Surrogate-model predictions

Compound  System  Functional  Remark  Result
quartz-type GeO2  nearest-neighbour configuration of Na substituting for Ge and Y at a site normally held by Ge  surrogate HSE06  shallow levels aren't counted  -2/-3 level relative to the VBM 3.97 eV
crystalline InGaZnO4, with Ga and Zn ordered in rows  first-neighbour pair formed by one W atom in place of a host In atom and B on the Zn sublattice  ML-estimated HSE06  shallow levels aren't counted  transition level above valence band (+3/+2) 2.45 eV
wurtzite BeO  interstitial Cu atom adjacent to an extra Fe atom between lattice sites  surrogate HSE06  shallow levels aren't counted  +4/+3 charge-state transition energy above the VBM 1.88 eV
In0.5Ga0.5As, with In and Ga in alternate (001) planes (the real alloy is mostly random)  interstitial Li directly beside a single Cl atom replacing As  ML-HSE06  shallow levels aren't counted  +3/+1 thermodynamic level (from VBM) 0.2 eV